ML estimates (not simulated directly).

Calculations on the orthorhombic PtAuSn2 (001) surface (space group Pmmn, No. 59) with ML-r2SCAN yield a work function Φ of 4.5 eV.
With ML-r2SCAN+rVV10, we obtain for cubic FeMg3Se4 (space group P-43m, No. 215) an estimated electronic band gap of 0.9 eV.
Calculations on a neutral vacant Si site (Va_{Si}) in rhombohedral Ir2SiO7 (space group R-3m, No. 166) (Si-rich) with ML-r2SCAN yield a ΔEf of 10.4 eV.
With ML-r2SCAN, we obtain for amorphous Si-B-Mg-P-O (cation ratio Si:B:Mg:P = 54:22:15:9) (remark: a learned potential made the glass) a dielectric constant κ (static) of 4.5.
Calculations on tetragonal InGaP2 (112) [zincblende (110)] on spinel ZnSc2O4 (110) with ML-r2SCAN+rVV10 with HSE06 band edges yield a barrier height for holes going from InGaP2 to ZnSc2O4 of 2.5 eV.
With an ML model of the study of adsorption in HSE06 (starting from r2SCAN's structures), we obtain for the trigonal W4ReN3 (20-21) surface (space group P3m1, No. 156) a HSE06 adsorption energy of NH3 of -1.5 eV.
With ML-r2SCAN+rVV10, we obtain for orthorhombic Cu2Pd3Bi4 (space group Cmcm, No. 63) a formation enthalpy of -0.1 eV/atom.
Calculations on bilayer LuAgP2S6 with ML-r2SCAN+rVV10 (remark: this method failed a lab check) yield a work of separation of 0.24 J/m^2.
With ML-r2SCAN+rVV10 with HSE06 band edges, we obtain for YPO4 (100) (zircon type) covered by Pb (001) an electron barrier height of 3.3 eV.
Calculations on orthorhombic Mg15In2GaFeNi3 (space group Pmn21, No. 31) with ML-r2SCAN, quasi-harmonic to first order yield a direction-averaged linear expansion coefficient αL(300 K) computed with the r2SCAN functional of 18 ×10⁻⁶ K⁻¹.
Calculations on a Sc5Si3/Si (001) stack, with Zn segregated at the interface with ML-r2SCAN with HSE06 band edges (remark: this method failed a lab check) yield an electron barrier height of 0.2 eV.
Calculations on a WIr/GaN (000-1) stack with ML-r2SCAN with HSE06 band edges (remark: this method failed a lab check) yield an electron barrier height of 1.3 eV.